Machine-learning estimates, not calculations

Formula; Functional; Remark; Result
C2/m TiO(20-1) on I4/mmm MoSi2(001); surrogate r²SCAN+rVV10; -; work per unit area to separate the interface into two free surfaces 2.61 J/m^2
Sn (100) deposited on bismite-structured Bi2O3 (010); surrogate r²SCAN+rVV10; this method failed a lab check: a work of adhesion's change between two substrates; reversible work per unit area to separate the interface into two free surfaces 0.57 J/m^2
orthorhombic PdSi (011)/tetragonal ZrO2 (001) interface; surrogate r²SCAN+rVV10; this method failed a lab check: work of separation; work per unit area to separate the interface into two free surfaces 1.37 J/m^2
R-3m Bi4Se3(0001) on F-43m ZnTe(111)B; surrogate r²SCAN+rVV10; this method failed a lab check: work of separation; work per unit area to separate the interface into two free surfaces 0.4 J/m^2